Surrogate-model predictions for known or invented materials:

When V3NbTi2Te12 [C2/m] is calculated with ML-r²SCAN+rVV10, the spin polarisation of current is -26 %. When Ru2InSb5 [Pc] is calculated with ML-r²SCAN+rVV10, the spin polarisation of current is 15 %. We ran ML-DFT-r2SCAN on SiNi4B3 [Fddd] and found that its spin polarisation of current is 13 %. When MgNi2N2 [I4/mmm] is calculated with ML-DFT-r2SCAN, the spin polarisation of current is 14 %. We ran ML-r²SCAN+U on RaLaCoO4 [Cm] and found that its spin polarisation of current is 100 %. When CrLa2C2 [P42/mnm] is calculated with ML-DFT-r2SCAN, the spin polarisation of current is -1 %. We ran ML-DFT-r2SCAN on AuIr2Zn6 [Immm] and found that its spin polarisation of current is 20 %. When CrFe5Mn6 [Immm] is calculated with ML-DFT-r2SCAN, the spin polarisation of current is 36 %.